# Machine-learning estimates for materials that may not exist

orthorhombic BaB2Se6(001)/tetragonal GeO2(100) junction; ML-r2SCAN+rVV10 with HSE06 band edges; band offset VBM(BaB2Se6) − VBM(GeO2): 3.24 eV
zircon-type HfSiO4(100)/trigonal La2O2Se(0001) junction; ML-r2SCAN+rVV10 with HSE06 band edges; band offset VBM(HfSiO4) − VBM(La2O2Se): -2.71 eV